NbMnGe on AlGaSb2(001) / ML-r2SCAN with HSE06 band edges (remark: this method failed a lab check) / Φ_Bn: 0.5 eV
film of Zr2Ni on F-terminated diamond(111) / ML-r2SCAN with HSE06 band edges (remark: this method failed a lab check) / Φ_Bn: 0.5 eV
film of ZrNi3 on 6H-SiC(000-1) / ML-r2SCAN with HSE06 band edges (remark: this method failed a lab check) / Φ_Bn: 1.1 eV
film of Pt2Ga3 on Ge(110) / ML-r2SCAN with HSE06 band edges (remark: this method failed a lab check) / Φ_Bn: 0.6 eV
film of Cr on Si(110) / ML-r2SCAN with HSE06 band edges (remark: this method failed a lab check) / Φ_Bn: 0.4 eV
film of Nb3Ir on Si(111) / ML-r2SCAN with HSE06 band edges (remark: this method failed a lab check) / Φ_Bn: 0.4 eV
film of TiAl3 on GaSb(110) / ML-r2SCAN with HSE06 band edges (remark: this method failed a lab check) / Φ_Bn: 0.3 eV
film of Hf5Sn3 on GaN(000-1) / ML-r2SCAN with HSE06 band edges (remark: this method failed a lab check) / Φ_Bn: 0.9 eV
film of MnAs on c-BN(110) / ML-r2SCAN with HSE06 band edges (remark: this method failed a lab check) / Φ_Bn: 2.9 eV
film of LaPd3 on GaAs(001) / ML-r2SCAN with HSE06 band edges (remark: this method failed a lab check) / Φ_Bn: 0.6 eV
PdPb2 on ZnO(000-1) / ML-r2SCAN with HSE06 band edges (remark: this method failed a lab check) / Φ_Bn: 0.7 eV
film of Ca on AlN(000-1) / ML-r2SCAN with HSE06 band edges (remark: this method failed a lab check) / Φ_Bn: 2.4 eV
film of MgAu on H-terminated diamond(001) / ML-r2SCAN with HSE06 band edges (remark: this method failed a lab check) / Φ_Bn: 4.7 eV
film of ScPd2Ga on ZnTe(110) / ML-r2SCAN with HSE06 band edges (remark: this method failed a lab check) / Φ_Bn: 0.9 eV
film of TaNi2 on Si(001), with Ir segregated at the interface / ML-r2SCAN with HSE06 band edges (remark: this method failed a lab check) / Φ_Bn: 0.6 eV
film of Tl on GaN(000-1) / ML-r2SCAN with HSE06 band edges (remark: this method failed a lab check) / Φ_Bn: 2.3 eV
Ti2Ga3 on 3C-SiC(001) / ML-r2SCAN with HSE06 band edges (remark: this method failed a lab check) / Φ_Bn: 0.4 eV
film of AuPb3 on 6H-SiC(000-1) / ML-r2SCAN with HSE06 band edges (remark: this method failed a lab check) / Φ_Bn: 1.9 eV
CuZn on 6H-SiC(0001) / ML-r2SCAN with HSE06 band edges (remark: this method failed a lab check) / Φ_Bn: 1.2 eV
film of TaV2 on SiGe(001) / ML-r2SCAN with HSE06 band edges (remark: this method failed a lab check) / Φ_Bn: 0.6 eV
Y3Si5 on c-BN(001) / ML-r2SCAN with HSE06 band edges (remark: this method failed a lab check) / Φ_Bn: 3.3 eV
VP4 on ZnS(001) / ML-r2SCAN with HSE06 band edges (remark: this method failed a lab check) / Φ_Bn: 1.6 eV
Pt3Sn on Si(111), with segregated Pd / ML-r2SCAN with HSE06 band edges (remark: this method failed a lab check) / Φ_Bn: 0.7 eV
Nb3Se4 on ZnO(0001) / ML-r2SCAN with HSE06 band edges (remark: this method failed a lab check) / Φ_Bn: -0.8 eV